Estimates from a network trained on simulations (not calculations):

| crystal | space group | system | theory | remark | result |
|---|---|---|---|---|---|
| P-3m1 BaMg2Sb2(0001) on I4/mmm Sr4P2O(001) | - | - | ML-r2SCAN+rVV10 with HSE06 band edges | - | valence band offset (BaMg2Sb2 relative to Sr4P2O) 0.7 eV |
| amorphous Si90Hf10 oxynitride with 18% N | - | - | ML-r2SCAN meta-GGA | a learned potential made the glass | DC dielectric constant 5.4 |
| RuTa2O7 | Pa-3 | - | ML-HSE06 hybrid DFT | - | heat of formation -2.3 eV per atom |
| interface of PbZrxTi1−xO3 (x = 0.75) with BaTiO3, (001) orientation, at the in-plane lattice constant of La0.5Bi0.5In0.5Y0.5O3 | - | - | an ML model of a dielectric-dependent hybrid + SOC | this method failed a lab check | conduction band offset (BaTiO3 relative to PbZr0.75Ti0.25O3) -0.8 eV |
| Rb3MnCl5 | I4/mcm | - | ML-r2SCAN+U+rVV10 | - | effective mass of electrons 13 mₑ |
| body-centered tetragonal In | - | dilute Sb impurity | ML-r2SCAN meta-GGA | - | heat of solution ΔH_sol from the pure element 0.4 eV |
| CsKPtH2 | R3m | - | ML-r2SCAN+rVV10 | - | effective hole mass 9 mₑ |
| RhRu3 | Pm-3m | (111) face | ML-r2SCAN meta-GGA | - | electron work function 5.1 eV |
| NaY2Be2Zn16 | P6_3/mmc | - | ML-r2SCAN meta-GGA | - | room-temperature resistivity 25 μΩ cm |
| Co(0001)/fluorite-type CoSi2(111) | - | - | ML-r2SCAN+rVV10 | this method failed a lab check | interface separation energy 3.9 J m⁻² |
| Sc8Al31RuN40 | P4/m | neutral N vacancy, nitrogen chemical potential at its upper limit | ML-r2SCAN meta-GGA | - | formation energy 1.8 eV |
| Mn3FeGe3 | P-31m | (11-22) face | ML-r2SCAN meta-GGA | - | electron work function 4.4 eV |
| La4Mn5Sb3O24 | P1 | - | ML-r2SCAN meta-GGA | - | effective hole mass 10 mₑ |
| SrScCrO4 | Pnma | - | ML-r2SCAN meta-GGA | - | effective mass of electrons 2.1 mₑ |
| Te0.54Ge0.37As0.09 glass | - | - | ML-r2SCAN+rVV10 | a learned potential made the glass | Young's modulus of elasticity 25 GPa |
| BaY2Si2O7F2 | P-1 | Al incorporated on the Y sublattice | ML-DD-RSH-CAM | further charges may be stable | ε(+1/0) − E_v 2.1 eV |
| Cr(110)/fluorite-type CaF2(110) | - | - | ML-r2SCAN+rVV10 | this method failed a lab check | interface separation energy 0.7 J m⁻² |
| MnFeMo2As2N2 | P-1 | - | ML-r2SCAN meta-GGA | without LO-TO splitting | highest optical phonon frequency at Γ 667 cm-1 |
| BaB3N3F2 | P321 | O incorporated on the F sublattice | ML-DD-RSH-CAM | further charges may be stable | ε(+1/0) − E_v 1.7 eV |
| ScGeSe | P4/nmm | - | ML-r2SCAN meta-GGA | - | room-temperature resistivity 25 μΩ cm |
| BaWO4-II | - | Y incorporated on the Ba sublattice | ML-HSE06 hybrid DFT | further charges may be stable | ε(+1/0) − E_v 4.2 eV |
| Pt(111)/rock salt-type TaC(110) | - | - | ML-r2SCAN+rVV10 | this method failed a lab check | interface separation energy 4.9 J m⁻² |
| AlGeP | P3m1 | N incorporated on the P sublattice, growth conditions giving the lowest defect formation energy | ML-r2SCAN with HSE06 band edges | further charges may be stable | formation energy for E_F in the middle of the band gap 1.7 eV |
| YCu2–H-terminated diamond(001) interface | - | - | ML-r2SCAN with HSE06 band edges | this method failed a lab check | n-type barrier height 3.4 eV |
| PtAg2Au2 | P-1 | (12-1) face | ML-r2SCAN meta-GGA | - | surface energy γ 1.1 J m⁻² |
| HgCdS2 | I-42d | (101) face | ML-r2SCAN+rVV10 | - | ionization potential 6.0 eV |
| Ba2Sr3Ag4 | P2_1/c | - | ML-HSE06 hybrid DFT | - | estimated band gap 0.0 eV |
| Sc3Al4V3Zn2 | P4/mmm | (112) face | ML-r2SCAN meta-GGA | - | electron work function 4.0 eV |
| Cd impurity in Al at T = 550 K | - | - | ML-r2SCAN meta-GGA | - | grain boundary segregation free energy -0.4 eV |
| Hg0.375Cd0.25Mg0.375S/AlAs0.6875P0.3125 on InP(110) | - | - | ML-HSE06 + SOC | this method failed a lab check | valence band offset (Hg0.375Cd0.25Mg0.375S relative to AlAs0.6875P0.3125) -1.0 eV |
| TcIr2Pt4 | P4/mmm | (111) face | ML-r2SCAN meta-GGA | - | electron work function 5.2 eV |
| C6H6CoN2O4 | C2/c | - | ML-r2SCAN+rVV10 | - | estimated band gap 1.6 eV |